Task: estimate the ML-DFT (r2SCAN) result for NiPt5Sn2 [Pbam].
Answer: estimated energy band gap 0.00 eV

Q: What does ML-DFT (r2SCAN) give for InAs(100) covered by FeGe?
A: The interfacial energy per unit area (γ_int) is 1.43 J/m^2.

Q: What does ML-r2SCAN+rVV10 give for Ba2BeP2 [Ibam]?
A: The heat of formation is -1.09 eV atom⁻¹.

Task: estimate the ML-r2SCAN+rVV10 with HSE06 band edges result for W(110)/scheelite-structured PbWO4(101).
Answer: n-type Schottky barrier 1.60 eV

Task: estimate the ML-DFT (r2SCAN) result for KH2SbO4 [Fdd2].
Answer: heat of formation -1.44 eV atom⁻¹

Task: estimate the ML-DFT (r2SCAN) result for the AmReH9(11-24) surface [P63/mmc].
Answer: surface energy per unit area 0.33 J/m^2

Task: estimate the ML-r2SCAN+rVV10 result for Ir(111)/C40-structured NbSi2(11−21) (remark: this method failed a lab check).
Answer: interfacial work of separation 4.86 J/m^2

Task: estimate the ML-r2SCAN+rVV10 with HSE06 band edges result for grossite CaAl4O7(100) covered by orthorhombic AlInN2(010) [wurtzite (10-10)].
Answer: VBM of AlInN2 relative to CaAl4O7 1.58 eV